Read every value below as a machine-learned estimate of what the stated method would give, not as a calculation or measurement. Some random noise has been added.

As for a pair made of a barium dopant on a germanium site and a zinc dopant on a silicon site in zinc-blende Si0.5Ge0.5 (ordered alloy), the binding energy of the complex (isolated defects minus complex) for neutral pair from neutral constituents with ML-estimated HSE06 comes out at 1.7 eV.
Turning to a single Zr interstitial trapped by a monovacancy with two N substituted in its first shell in diamond-cubic Ge (Fd-3m) (remark: all defects neutral), the ML-estimated HSE06 interstitial-to-cluster binding energy amounts to 5.15 eV.
The ML-estimated HSE06 number for the E_bind (positive = bound) for neutral defects of a Ta–S defect pair (Ta_Ge–Sᵢ) in diamond-cubic Ge (No. 227) is 1.8 eV.
For reference, the ML-estimated HSE06 total binding energy (fully separated minus clustered, neutral charge states throughout) for a vacancy whose nearest neighbours include one P and two In in diamond cubic elemental silicon (Fd-3m) is about 4.83 eV.
ML-estimated HSE06 binding energy (positive if they attract) (between neutral defects) for O at a substitutional site adjacent to O at a substitutional site in diamond-cubic Ge: about 1.5 eV.
The ML-estimated HSE06 data give the stepwise interstitial binding energy for the complex formed when the Ta interstitial joins a vacancy with three Be on neighbouring lattice sites in Si-I (remark: all defects neutral) as 2.5 eV.
The ML-estimated HSE06 prediction for the overall binding energy of a dopant-vacancy complex of composition Sn3GaV in diamond cubic Si (Fd-3m) (remark: all defects neutral) is about 3.9 eV.
Evaluating the binding energy (positive if they attract) (between neutral defects) for a complex of a H interstitial defect and an Au interstitial defect (H(i)–Au(i)) in Ge with ML-estimated HSE06 gives 1.2 eV.
As for a cluster of one S substituted next to a vacancy in silicon after capturing an extra Zn atom between lattice sites, the incremental binding energy (separate cluster and interstitial minus the combined complex, all neutral) with ML-estimated HSE06 comes out at 4.9 eV.
Modelling an interstitial H atom held at a complex of one vacancy and three Se on adjoining lattice sites in elemental silicon (Si) with ML-estimated HSE06, one finds that the incremental binding energy (separate cluster and interstitial minus the combined complex, all neutral) is 2.7 eV.
When Nb on Ge's site next to interstitial O in diamond-cubic Ge (Fd-3m) is treated with ML-estimated HSE06, the pair binding energy (neutral pair from neutral constituents, > 0 is attractive) is 1.85 eV.
Q: What is the ML-estimated HSE06 stepwise interstitial binding energy for the Pd_i defect held at a monovacancy with one Se substituted in its first shell in diamond cubic Si (Fd-3m) (remark: all defects neutral)? A: about 3.7 eV.
